formula, symmetry, theory, remark, estimated band gap [eV]
ScIr3S6, P-1, ML-HSE06, -, 1.57
RbTeSe3, P21/c, ML-G0W0 with spin-orbit coupling, -, 1.47
SmNbO4, Cc, ML-DD-r2SCANH with spin-orbit coupling, 4f levels left out, 5.82
SnB2O3F2, P31m, ML-HSE06, -, 5.80
ordered SrCd0.5Zn0.5S2, I-42m, ML-HSE06, -, 2.86
Tb3AlBr3, Pm-3m, ML-HSE06, 4f levels left out, 0.00
Ba3Zn5In2O11, F-43m, ML-HSE06, -, 3.22
CaGaCoF9, Pca21, ML-HSE06, -, 3.44
NaLiGe3O7, C2/c, ML-HSE06, -, 5.00
In3MgSe6, P21/m, ML-HSE06, -, 0.00
Bi2TeCl, R-3m, ML-HSE06, -, 0.00
Ba4MgNi7O12, Cmm2, ML-HSE06, -, 2.97
Ca5Ti2N6, C2/c, ML-HSE06, -, 3.03
Th2AlAs, I41/amd, ML-HSE06, -, 0.00
C16H20N10O4S2Ni, P-1, ML-HSE06, -, 3.53
KNa3Sr2F8, P4/mmm, ML-HSE06, -, 8.19
BaLa2O4, P3m1, ML-HSE06, -, 4.58
BaInCl, Imm2, ML-HSE06, -, 0.00
ZnCO3·H2O, P31, ML-HSE06, -, 6.35
CdInCrS4, Imma, ML-HSE06, -, 2.40
ordered Sc0.25Al0.75N, Cm, ML-HSE06, -, 5.07
RbBiZnSe3, P-4, ML-HSE06+D3, -, 1.93
Ni2Sn, P-3, ML-HSE06, -, 0.00
CdMnRb2F8, C2/m, ML-HSE06, -, 4.69
K6ZnO4, P42/nmc, ML-HSE06, -, 2.97
Na11I8Cl11, P-421m, ML-HSE06, -, 2.33
Al5Cl3Se3, Pmm2, ML-DD-r2SCANH with spin-orbit coupling, -, 2.61
Li3Mn3V4In2O17, P-1, ML-HSE06, -, 2.61
Sc2InSi2Ag9GeO15, P-1, ML-DD-r2SCANH with spin-orbit coupling, -, 2.38
C5H4P2O3Se2, P-1, ML-HSE06, -, 3.04
HgTe5, P3221, ML-HSE06, -, 0.73
HgMg2Si2O7, P-1, ML-GW (G0W0 from r2SCAN), -, 5.07